sodium neptunium sulfide NaNpS₂ (R3̄m); ML-r²SCAN; me* 0.49 m_0